# Surrogate-model predictions for possibly hypothetical materials (not first-principles results)

Q: What does ML-r²SCAN+rVV10 with HSE06 band edges give for Mo(110) (Im-3m) on TbNiSb(110) (F-43m) (remark: this method failed a lab check; 4f levels left out)?
A: The Φ_Bn is 0.1 eV.